ML estimates for real and hypothetical materials

Calculations on a film of cubic NbIr3(110) on tetragonal magnesium bismuthate (101) with ML-r²SCAN+rVV10 with HSE06 band edges (remark: this method failed a lab check) yield an electron barrier of -1.01 eV.

With ML-r²SCAN+rVV10 with HSE06 band edges, we obtain for a film of rhombohedral antimony(0001) on tetragonal silver aluminum telluride (110) (remark: this method failed a lab check) an electron barrier of 1.13 eV.

Calculations on a film of tetragonal Ta3B2(110) on cubic rubidium fluoride (100) with ML-r²SCAN+rVV10 with HSE06 band edges (remark: this method failed a lab check) yield an electron barrier of 0.78 eV.

Calculations on a film of cubic lanthanum antimonide (100) on orthorhombic lead chloride (101) with ML-r²SCAN+rVV10 with HSE06 band edges (remark: this method failed a lab check) yield an electron barrier of 0.79 eV.

Calculations on Cmcm TiSi2(010) on P21/c HfO2(11-1) with ML-r²SCAN+rVV10 with HSE06 band edges (remark: this method failed a lab check) yield an electron barrier of 1.39 eV.

Calculations on a film of hexagonal ruthenium(0001) on trigonal SrMg2Sb2(10-11) with ML-r²SCAN+rVV10 with HSE06 band edges (remark: this method failed a lab check) yield an electron barrier of 0.23 eV.

Calculations on a film of orthorhombic dicobalt silicide (101) on cubic cadmium sulfide (110) with ML-r²SCAN+rVV10 with HSE06 band edges (remark: this method failed a lab check) yield an electron barrier of -0.02 eV.

Calculations on a film of cubic hafnium dodecaboride (111) on orthorhombic AlGaN2(010) [wurtzite (10-10)], lattice match 2 with ML-r²SCAN+rVV10 with HSE06 band edges (remark: this method failed a lab check) yield an electron barrier of 1.66 eV.

Calculations on a film of cubic LaMg2(111) on cubic calcium sulfide (100) with ML-r²SCAN+rVV10 with HSE06 band edges (remark: this method failed a lab check) yield an electron barrier of 0.33 eV.

Calculations on Fm-3m NiSi2(111) on Pnnm OsSb2(010) with ML-r²SCAN+rVV10 with HSE06 band edges (remark: this method failed a lab check) yield an electron barrier of 0.03 eV.

With ML-r²SCAN+rVV10 with HSE06 band edges, we obtain for Cmcm ScGe2(010) on C2/c ZrMo2O8(001) (remark: this method failed a lab check) an electron barrier of 0.36 eV.

With ML-r²SCAN+rVV10 with HSE06 band edges, we obtain for a film of tetragonal NbPd3(001) on monoclinic lanthanum disilicate (001) (remark: this method failed a lab check) an electron barrier of 2.67 eV.

Calculations on Fm-3m Cu(111) on Fm-3m K2SnCl6(100) with ML-r²SCAN+rVV10 with HSE06 band edges (remark: this method failed a lab check) yield an electron barrier of 0.61 eV.

With ML-r²SCAN+rVV10 with HSE06 band edges, we obtain for a film of cubic cobalt disilicide (111) on monoclinic vanadium pentoxide (001) (remark: this method failed a lab check) an electron barrier of 0.32 eV.

With ML-r²SCAN+rVV10 with HSE06 band edges, we obtain for a film of cubic aluminum(111) on monoclinic indium disilicate (010) (remark: this method failed a lab check) an electron barrier of 0.48 eV.

Calculations on a film of tetragonal MnPd(110) on cubic thallium bromide (110) with ML-r²SCAN+rVV10 with HSE06 band edges (remark: this method failed a lab check) yield an electron barrier of -0.03 eV.

With ML-r²SCAN+rVV10 with HSE06 band edges, we obtain for a film of rhombohedral PdCoO2(01-12) on tetragonal CsAgO(100) (remark: this method failed a lab check) an electron barrier of 1.44 eV.

Calculations on a film of tetragonal MnGa(110) on cubic magnesium ditelluride (100) with ML-r²SCAN+rVV10 with HSE06 band edges (remark: this method failed a lab check) yield an electron barrier of 1.09 eV.

Calculations on a film of rhombohedral trinickel diselenide (10-11) on cubic strontium sulfide (100), lattice match 2 with ML-r²SCAN+rVV10 with HSE06 band edges (remark: this method failed a lab check) yield an electron barrier of 1.80 eV.

Calculations on a film of orthorhombic zirconium monosilicide (111) on cubic gallium phosphide (110) with ML-r²SCAN+rVV10 with HSE06 band edges (remark: this method failed a lab check) yield an electron barrier of 1.12 eV.

With ML-r²SCAN+rVV10 with HSE06 band edges, we obtain for a film of hexagonal beryllium(0001) on cubic barium zirconate (100), lattice match 2 (remark: this method failed a lab check) an electron barrier of 1.47 eV.

With ML-r²SCAN+rVV10 with HSE06 band edges, we obtain for I4/mmm Gd2BiO2(001) on Pnma BiCuS2(001) (remark: this method failed a lab check; 4f levels left out) an electron barrier of -0.01 eV.

Calculations on a film of hexagonal cobalt(0001) on cubic calcium fluoride (110), lattice match 2 with ML-r²SCAN+rVV10 with HSE06 band edges (remark: this method failed a lab check) yield an electron barrier of 3.77 eV.

With ML-r²SCAN+rVV10 with HSE06 band edges, we obtain for Fm-3m Pt(111) on R-3m YOF(0001) (remark: this method failed a lab check) an electron barrier of 4.26 eV.